Values estimated by a neural network for known or invented materials

Calculations on Ba₃WO₆ (Fm3̄m) with ML-DD-r²SCANH with spin-orbit coupling yield a DD-r²SCANH Eg(min. direct) − Eg(fundamental) of 0.05 eV.

With ML-DD-r²SCANH with spin-orbit coupling, we obtain for CaGaF₅ (C2/c) a DD-r²SCANH Eg(min. direct) − Eg(fundamental) of 0.00 eV.

Calculations on In2MoO6 (Pbcn) with ML-DD-r²SCANH with spin-orbit coupling yield a DD-r²SCANH Eg(min. direct) − Eg(fundamental) of 0.03 eV.

Calculations on Rb₃InS₃ (C2/m) with ML-DD-r²SCANH with spin-orbit coupling yield a DD-r²SCANH Eg(min. direct) − Eg(fundamental) of 0.01 eV.